Machine-learning estimates, not calculations

ML-r²SCAN+rVV10 run on AgGaS2(101) (I-42d) on an Ag3PO4(110) (P-43n) substrate finished: ideal work of separation (W_sep) = 0.81 J/m²
ML-r²SCAN+rVV10 run on Cu2ZnSnSe4(100) (I-4) on an AgGaS2(101) (I-42d) substrate finished: ideal work of separation (W_sep) = 0.88 J/m²
ML-r²SCAN+rVV10 run on Im-3m Ta(111) on I4/mmm In(110) finished: ideal work of separation (W_sep) = 3.03 J/m²
ML-r²SCAN+rVV10 run on Ir3Ge7(100) (Im-3m) on a Si(100) (Fd-3m) substrate (remark: this method failed a lab check: work of separation) finished: ideal work of separation (W_sep) = 2.5 J/m²
ML-r²SCAN+rVV10 run on Pd(110) (Fm-3m) on a NbAu2(10-11) (P6/mmm) substrate finished: ideal work of separation (W_sep) = 3.85 J/m²
ML-r²SCAN+rVV10 run on LaCu2(10-11) (P6/mmm) on a MnPt(001) (P4/mmm) substrate finished: ideal work of separation (W_sep) = 2.9 J/m²
ML-r²SCAN+rVV10 run on P63/mmc Ti2AlC(0001) on P6/mmm LaCu2(0001) finished: ideal work of separation (W_sep) = 3.76 J/m²
ML-r²SCAN+rVV10 run on Os(0001)/HfO2(111) (baddeleyite type) interface (remark: this method failed a lab check: a work of adhesion's change between two substrates) finished: separation work = 1.54 J/m²
ML-r²SCAN+rVV10 run on Co2AlSi2(11-20) (P-3m1) on a Li(100) (Im-3m) substrate finished: ideal work of separation (W_sep) = 2.01 J/m²
ML-r²SCAN+rVV10 run on CaO2(001) (I4/mmm) on an AgTaF6(001) (P42/mcm) substrate finished: ideal work of separation (W_sep) = 0.48 J/m²
ML-r²SCAN+rVV10 run on TaO2(110) (P42/mnm) on a Sn(110) (I41/amd) substrate finished: ideal work of separation (W_sep) = 1.05 J/m²
ML-r²SCAN+rVV10 run on AgScO2(01-12) (R-3m) on a Ba2SnO4(001) (I4/mmm) substrate finished: ideal work of separation (W_sep) = 0.7 J/m²
ML-r²SCAN+rVV10 run on Fm-3m HfB12(110) on F-43m NbFeSb(110) (remark: this method failed a lab check: work of separation) finished: ideal work of separation (W_sep) = 3.73 J/m²
ML-r²SCAN+rVV10 run on Rh(111) on Ti-ended Ti2AlC(0001) (211 MAX structure) (remark: this method has passed no lab check, and failed one on pairs that react) finished: separation work = 6.13 J/m²
ML-r²SCAN+rVV10 run on C2/m In2Ge2O7(010) on P63/mmc CaIn2P2(0001) finished: ideal work of separation (W_sep) = 1.71 J/m²
ML-r²SCAN+rVV10 run on Ni(001)/TaN-terminated ε-Fe2N-type Ta2N(10−11) interface (remark: this method has passed no lab check, and failed one on pairs that react) finished: separation work = 3.57 J/m²